A fitted model's guesses for possibly hypothetical materials:

Crystal  Symmetry  Method  ε_∞
KBeSb  #186  ML-HSE  7.48
PbCa2In6O12  P-6  ML-HSE  4.46